Surrogate-model predictions for possibly hypothetical materials:

ML-r²SCAN predicts that the NbVWMo3(001) surface (P2_1/m) has a surface energy γ of 3.0 J/m^2.

ML-r2SCAN+rVV10 with HSE06 band edges gives 1L-SnSe on an Ir(111) electrode (remark: this method failed a lab check) a Schottky barrier to the conduction band of 0.8 eV.

ML-r²SCAN predicts that Ba4Sr2Ca3Zr3S15 (P-1) has a conduction-band effective mass of 0.6 mₑ.

ML-r2SCAN+U and HSE06 gives Ni3Sr2O8 (C2) a static dielectric constant κ of 12.

ML-HSE06 + SOC predicts that AlAs0.6875Sb0.3125/Al0.4375Ga0.5625As on GaAs(001) (remark: this method failed a lab check) has a conduction band offset Ec(Al0.4375Ga0.5625As) − Ec(AlAs0.6875Sb0.3125) of 0.3 eV.

ML-r2SCAN+rVV10 gives In4SnSe7 (Pc) a shear modulus of 11 GPa.

ML-r²SCAN predicts that a neutral nitrogen monovacancy (V_N) in Sc2HfN (P3m1) (N-rich conditions) has an E_form of 4.5 eV.

ML-HSE06 gives a copper monovacancy (V_Cu) in Cu2PbSiSe4 (I-42m) (remark: further charges may be stable) a (0/1-) level relative to the valence band maximum of 0.0 eV.

ML-r2SCAN+rVV10 predicts that the SnO2(100) (P4_2/mnm)/La2SiO5(10-1) (P2_1/c) interface (remark: this method failed a lab check) has a work of separation (WoS) of 1.1 J/m^2.

ML-HSE06 predicts that Cs3AgOs2O8 (P-3m1) has an estimated electronic band gap of 2.6 eV.

ML-r²SCAN predicts that the YPd3(11-20) surface (P6_3/mmc) has an electron work function of 4.1 eV.

ML-r2SCAN+rVV10 with HSE06 band edges gives 1L-InSe on a Pt(110) electrode (remark: this method failed a lab check) a Schottky barrier to the conduction band of 0.6 eV.